Approximate values: calculated results with some random noise added.

The table lists the approximate r2SCAN 3D migration energy barrier E_m for Hf interstitial migration in bixbyite In2O3 (Ia-3, q = +4) (remark: In r2SCAN a form with the displaced host atom further from the guest, or the host further rearranged, lies up to 0.9 eV below the lowest compact form) as 1.56 eV.
The electron SBH shift that approximate HSE06 + spin-orbit coupling assigns to substitutional In on Si site 4 (2 Co and 3 Si neighbors) in layer 2 of the a-Co0.50Si0.50/Si interface (sample 1) is about -0.18 eV.
Our approximate r2SCAN estimate of the lowest calculated energy vs. the NN pair (charge 0, separation 4.28 Å) for Sr on Hf's site next to a vacancy of O in monoclinic HfO2 (P21/c) is 1.31 eV.
Our approximate HSE06 estimate of the binding energy of the complex for neutral defects (positive means attraction) for Zr on In's site next to a vacancy of In in bixbyite In2O3 (Ia-3) is about 1.32 eV.
For Mg in Pd at 650 K, approximate r2SCAN gives the GB segregation energy at the energetically preferred site as about -0.1 eV.
The migration barrier height along [0 0 1] that approximate r2SCAN assigns to Sn interstitial migration in polar orthorhombic HfO2 (Pca21, q = +4) (remark: r2SCAN's barrier changed by +0.41 eV from the smaller supercell to the larger, so it may not be converged in the cell's size) is 2.5 eV.
The approximate HSE06 + spin-orbit coupling prediction for the valence band lineup (Cd0.875Mg0.125Se measured from ZnSe0.1875Te0.8125) of Mg0.125Cd0.875Se/ZnTe0.8125Se0.1875, strained to ZnTe (001) is about -0.7 eV.
Within approximate HSE06 + spin-orbit coupling, the valence band lineup (Al0.25Ga0.75As0.0625Sb0.9375 measured from In0.75Ga0.25As) for Al0.25Ga0.75As0.0625Sb0.9375/Ga0.25In0.75As, strained to GaSb (001) comes to 0.6 eV.
Here the 2D migration barrier in the (0 0 1) plane for Ti interstitial migration in wurtzite BeO (P63mc, q = +4) (remark: In r2SCAN another form that isn't compact lies up to 0.1 eV below the one that the barrier counts from) is given by approximate HSE06 as about 1.88 eV.
Based on approximate r2SCAN+rVV10 with HSE06 band edges, the conduction band lineup (ThNiSn measured from CaF2) for ThNiSn(110) on a CaF2(110) substrate is estimated at about -3.0 eV.
The entry for a-SiO2 with a PtW metal gate (remark: a learned potential made the glass) records the approximate r2SCAN work of separation with slabs frozen at the interface geometry as about 0.35 J/m2.
The predicted metastable transition level (+5/+4) below E_c for the (Na_Zn + S_O) complex in zincite (ZnO) (remark: Na_Zn–S_O(+5) can rearrange into a lower defect; the host may rearrange around Na_Zn–S_O(+5); Na_Zn–S_O(+5) may not be converged), using approximate HSE06, is about 2.00 eV.
The metastable triple acceptor level (-2/-3) below E_c that approximate HSE06 assigns to the (Mg_Hf + N_O) complex in ferroelectric orthorhombic HfO2 is 3.12 eV.
The approximate r2SCAN number for the lowest calculated energy vs. the NN pair (charge +2, separation 3.56 Å) of F on O's site next to Ti on Al's site in alpha-Al2O3 (R-3c) is -0.12 eV.
Checked the approximate r2SCAN activation energy for diffusion (E_a) for diffusion of Mo-site Ag via Mo vacancies in bcc Mo (Im-3m) and got about 3.8 eV.
Estimated unrelaxed interfacial cleavage energy for 1L-MoSSe (Se side down) in contact with Cu(110) (approximate r2SCAN+rVV10): about 0.80 J/m2.
